Learned estimates of DFT results for materials that may not exist (not first-principles results).

formula & space group & method & result \\
\hline
CaIn$_5$Te$_2$As$_4$ & Pnma, orthorhombic & ML-r2SCAN+rVV10 & elastic modulus c$_{44}$ 19.2 GPa \\
Hf$_9$Sc$_3$Cu$_3$Sb$_7$ & I4mm, tetragonal & ML-r2SCAN & spin polarization P of the electric current 3 % \\